{"compound": "PrY6Al3Mo4O22", "space_group": "P-1", "method": "ML-r2SCAN+U", "Debye sound velocity v_D [km/s]": 4.47}
{"compound": "rhombohedral LiMgSn2B9O19", "space_group": "R3c", "method": "ML-r2SCAN with spin–orbit coupling", "magnitude of the conduction-band spin splitting [meV]": 0.0}
{"compound": "hexagonal CaPt5", "space_group": "P6/mmm", "method": "ML-r2SCAN", "L* (CIELAB colour)": 84.6}
{"compound": "tetragonal Pd9Sn2Mg", "space_group": "P4/mmm", "method": "ML-r2SCAN", "Im ε_inter at ħω = 1.5 eV": 39.6}